{"compound": "amorphous B39Ba31Al20Y10 oxide", "method": "ML-r2SCAN with HSE06's shift", "remark": "a learned potential made the glass; this method failed a lab check", "predicted Tauc gap energy ET [eV]": 5.89}
{"compound": "InN2Th3(10-12) surface", "space_group": "P63/mmc", "method": "ML-r²SCAN", "work function Φ [eV]": 2.99}
{"compound": "AlAs4CuSi2", "space_group": "Pc", "method": "ML-r2SCAN+rVV10", "average lattice thermal conductivity κL at 300 K without isotope scattering (Boltzmann transport equation, r2SCAN) [W m⁻¹ K⁻¹]": 25.3}
{"compound": "Al2HfO5", "space_group": "Pnnm", "method": "ML-HSE06", "predicted bandgap [eV]": 6.03}
{"compound": "Al2As3In", "space_group": "Cc", "method": "ML-r²SCAN", "ion-clamped dielectric constant (r²SCAN)": 9.2}
{"compound": "LuHf2AlF14", "space_group": "Pm", "method": "ML-r²SCAN", "effective mass of holes [mₑ]": 17.8}
{"compound": "amorphous Zr0.67Mo0.24Ir0.09 alloy", "method": "ML-r²SCAN", "remark": "a learned potential made the glass; the modulus is about 15% above a fully relaxed glass's", "E [GPa]": 81}
{"compound": "ordered In0.75Ga0.25P", "space_group": "I-42m", "method": "ML-r2SCANh", "low-frequency dielectric constant": 11.9}
{"compound": "AgNb2PS10", "space_group": "C2/c", "system": "Co_Nb center", "method": "ML-r2SCAN+rVV10 with HSE06 band edges", "remark": "further charges may be stable", "(-/0) charge transition level above the VBM [eV]": 0.89}
{"compound": "Ag5BiSe5(10-1) surface", "space_group": "C2/m", "method": "ML-BEEF-vdW, on RPBE's structures", "BEEF-vdW-computed energy of adsorption for CO [eV]": -0.19}
{"compound": "CuLi4O6Os", "space_group": "C2", "method": "ML-r²SCAN", "bulk modulus [GPa]": 103}
{"compound": "amorphous Te34Si34Y17B15 oxynitride with 18% N", "method": "ML-r²SCAN", "remark": "a learned potential made the glass", "static relative permittivity": 11.3}
{"compound": "Nb(100) (Im-3m) on top of ZnTiO3(0001) (R-3)", "method": "ML-r2SCAN+rVV10", "remark": "this method failed a lab check", "ideal work of separation (W_sep) [J/m²]": 2.29}
{"compound": "LaNbO4(010) surface", "space_group": "P2/c", "method": "ML-r2SCAN+rVV10", "E_vac − E_VBM [eV]": 7.20}
{"compound": "SnO2(101) (P42/mnm) on top of Sr3SiO5(101) (P4/ncc)", "method": "ML-r2SCAN+rVV10", "remark": "this method failed a lab check", "ideal work of separation (W_sep) [J/m²]": 2.06}
{"compound": "La2O3(0001) (P-3m1) on top of Ge4As2Te7(0001) (R-3m)", "method": "ML-r2SCAN+rVV10", "remark": "this method failed a lab check", "ideal work of separation (W_sep) [J/m²]": 0.34}